Machine-learning estimates, not calculations

- HoTl(111) (Pm$\bar{3}$m)/CuRhO$_{2}$(10$\bar{1}$4) (R$\bar{3}$m) junction: ML-estimated r²SCAN+rVV10 (remark: this method failed a lab check: work of separation) ideal work of separation 4.09 J m⁻²
- Pd$_{3}$S(001) (Cmcm)/Cr$_{5}$B$_{3}$(001) (I4/mcm) junction: ML-estimated r²SCAN+rVV10 ideal work of separation 4.06 J m⁻²
- FeP$_{2}$(101) (Pnnm)/Na$_{2}$Se(111) (Fm$\bar{3}$m) junction: ML-estimated r²SCAN+rVV10 ideal work of separation 0.41 J m⁻²
- P42/mnm RuO2(100) on P-4m2 InGaSb2(001) [zincblende (100)]: ML-estimated r²SCAN+rVV10 (remark: this method failed a lab check: work of separation) ideal work of separation 1.15 J m⁻²
- K(110) on VSi2(0001) (C40 structure): ML-estimated r²SCAN+rVV10 (remark: this method has passed no lab check, and failed one on pairs that react) ideal work of separation 0.81 J m⁻²
- RbCaF$_{3}$(110) (Pm$\bar{3}$m)/La$_{3}$TaO$_{7}$(001) (Cmcm) junction: ML-estimated r²SCAN+rVV10 ideal work of separation 1.05 J m⁻²
- CuSe$_{2}$(010) (Pnnm)/Ti(0001) (P6$_{3}$/mmc) junction: ML-estimated r²SCAN+rVV10 ideal work of separation 4.06 J m⁻²
- Nb(110) on BaWO4(001) (scheelite structure): ML-estimated r²SCAN+rVV10 (remark: this method failed a lab check: a work of adhesion's change between two substrates) ideal work of separation 1.47 J m⁻²
- cubic InP(111)B/rhombohedral RbLaS2(0001) interface: ML-estimated r²SCAN+rVV10 ideal work of separation 0.49 J m⁻²
- Fe(110) (Im$\bar{3}$m)/TeO$_{2}$(100) (P4$_{1}$2$_{1}$2) junction: ML-estimated r²SCAN+rVV10 (remark: this method failed a lab check: work of separation) ideal work of separation 1.45 J m⁻²
- P4/mmm MnPt(001) on I4/mmm TaNi2(001): ML-estimated r²SCAN+rVV10 ideal work of separation 4.34 J m⁻²
- I4/mcm Hf2Ge(112) on P42/mnm TiO2(101): ML-estimated r²SCAN+rVV10 (remark: this method failed a lab check: work of separation) ideal work of separation 2.69 J m⁻²
- R3c LiTaO3(11-20) on R3m InSe(0001): ML-estimated r²SCAN+rVV10 ideal work of separation 0.27 J m⁻²
- Tc(0001) (P6$_{3}$/mmc)/Mo(111) (Im$\bar{3}$m) junction: ML-estimated r²SCAN+rVV10 ideal work of separation 4.6 J m⁻²
- PtGe$_{2}$(110) (Pnnm)/MgSiAs$_{2}$(001) (I$\bar{4}$2d) junction: ML-estimated r²SCAN+rVV10 (remark: this method failed a lab check: work of separation) ideal work of separation 1.24 J m⁻²
- Pb(001) deposited on VSi-terminated V$_{3}$Si(001) (A15 type): ML-estimated r²SCAN+rVV10 (remark: this method has passed no lab check, and failed one on pairs that react) ideal work of separation 2.01 J m⁻²
- Pt(111) (Fm$\bar{3}$m)/UO$_{3}$(100) (Pm$\bar{3}$m) junction: ML-estimated r²SCAN+rVV10 (remark: this method failed a lab check: work of separation) ideal work of separation 0.99 J m⁻²
- ScNiSb(110) (F$\bar{4}$3m)/LiAlSi(110) (F$\bar{4}$3m) junction: ML-estimated r²SCAN+rVV10 ideal work of separation 2.3 J m⁻²
- ZrC(100) (Fm$\bar{3}$m)/SrGa$_{2}$Te$_{4}$(110) (Cccm) junction: ML-estimated r²SCAN+rVV10 (remark: this method failed a lab check: work of separation) ideal work of separation 0.68 J m⁻²
- LaRh$_{2}$(111) (Fd$\bar{3}$m)/LuRh$_{2}$(111) (Fd$\bar{3}$m) junction: ML-estimated r²SCAN+rVV10 ideal work of separation 4.03 J m⁻²
- Au(111) deposited on SrMoO$_{4}$(112) (scheelite type): ML-estimated r²SCAN+rVV10 (remark: this method failed a lab check: a work of adhesion's change between two substrates) ideal work of separation 0.53 J m⁻²
- NbPd$_{3}$(112) (I4/mmm)/Cu(110) (Fm$\bar{3}$m) junction: ML-estimated r²SCAN+rVV10 ideal work of separation 3.54 J m⁻²
- Ta$_{2}$N(10$\bar{1}$0) (P$\bar{3}$1m)/YAg(110) (Pm$\bar{3}$m) junction: ML-estimated r²SCAN+rVV10 ideal work of separation 2.78 J m⁻²
- P6/mmm ThNi2(0001) on Fm-3m Al(110): ML-estimated r²SCAN+rVV10 ideal work of separation 4.12 J m⁻²
- AuZn(110) (Pm$\bar{3}$m)/NbGe$_{2}$(0001) (P6$_{2}$22) junction: ML-estimated r²SCAN+rVV10 ideal work of separation 2.14 J m⁻²
- Im-3m Ra(110) on Fm-3m Au(100): ML-estimated r²SCAN+rVV10 ideal work of separation 2.09 J m⁻²
- ZrPtGe(001) (Pnma)/MnGa(001) (P4/mmm) junction: ML-estimated r²SCAN+rVV10 ideal work of separation 3.73 J m⁻²
- Pt3Sn(111) on CoSi2(110) (fluorite structure): ML-estimated r²SCAN+rVV10 (remark: this method has passed no lab check, and failed one on pairs that react) ideal work of separation 3.17 J m⁻²
- Pm-3m ScPt3(111) on P63/mmc La(0001): ML-estimated r²SCAN+rVV10 ideal work of separation 3.42 J m⁻²
- SiO$_{2}$(110) (I$\bar{4}$2d)/HgI$_{2}$(001) (P4$_{2}$/nmc) junction: ML-estimated r²SCAN+rVV10 ideal work of separation 0.74 J m⁻²
- ThGe(100) (Fm$\bar{3}$m)/AuBr(001) (P4$_{2}$/ncm) junction: ML-estimated r²SCAN+rVV10 (remark: this method failed a lab check: work of separation) ideal work of separation 0.56 J m⁻²
- P63/mmc Ti(10-10) on I4/mmm TiH2(101): ML-estimated r²SCAN+rVV10 ideal work of separation 3.15 J m⁻²